Approximate values from a learned model for known or invented materials (not first-principles results)

[ML-r²SCAN and r²SCAN+rVV10] Na2SiAlTe4 (I-4, tetragonal): electronic permittivity = 5.5